Q: What does ML-r²SCAN give for amorphous Zr90N10 (at.%) (remark: a learned potential made the glass)?
A: The density (d) is 6.5 g/cm3.

Task: estimate the ML-r2SCAN+rVV10 result for amorphous (TeO2)0.749(HfO2)0.226(Ta2O5)0.026 (remark: a learned potential made the glass).
Answer: density (d) 6.2 g/cm3

Q: What does ML-r²SCAN give for amorphous Fe80Co5Nb3B12 (remark: a learned potential made the glass)?
A: The density (d) is 7.6 g/cm3.

Task: estimate the ML-r2SCAN+rVV10 result for amorphous In14Ge14Se4S68 (remark: a learned potential made the glass).
Answer: density (d) 3.2 g/cm3